{"compound": "GaBaO₂F", "space_group": "P4/mmm", "method": "ML-r2SCAN", "hole effective mass m_h* [m0]": 1.36}
{"compound": "N₂₀H₁₉Br", "space_group": "P-1", "method": "ML-r²SCAN+rVV10", "hole effective mass m_h* [m0]": 16.1}
{"compound": "C₉H₁₂CuBr₄O₆", "space_group": "P-1", "method": "ML-r²SCAN+rVV10", "hole effective mass m_h* [m0]": 8.9}
{"compound": "C₁₁H₁₀BF₂ITe₂", "space_group": "P-1", "method": "ML-r²SCAN+rVV10", "hole effective mass m_h* [m0]": 2.67}